Predictions of a model fitted to DFT for materials that may not exist.

Calculations on Ta2MgTc2 [Cmmm] with ML-r2SCAN yield a room-temperature resistivity of 17.1 μΩ cm. With ML-r2SCAN+rVV10, we obtain for amorphous La71Si14Hf10Zr5 oxide (remark: a learned potential made the glass) a gravimetric density of 6.14 g/cm³. With ML-r2SCAN, we obtain for the (010) surface of GaRu4SbO12 [P21212] a surface formation energy of 1.31 J/m2. Calculations on YH₂(111) (Fm-3m) covered by PtAs₂(110) (Pa-3), lattice match 2 with ML-r2SCAN+rVV10 (remark: this method failed a lab check) yield a work of separation of 1.92 J/m2. With ML-PBEsol, we obtain for Sr₂Al₆O₅(1 0 7) surface [I4/mmm, #139] a WF of 3.29 eV. With ML-r2SCAN, we obtain for the (001) surface of LiZr5Cu3GeO14 [P-1] a surface formation energy of 0.80 J/m2. With ML-r2SCAN, we obtain for LaCu₄Ni [Cmmm, #65] a shear modulus G of 44.6 GPa. With ML-r2SCAN, we obtain for a-Al₂O₃ covered by largely disordered TiZr, with 4.5 interfacial O atoms per nm² (remark: a learned potential made the glass) an unrelaxed work of separation of 3.15 J/m2.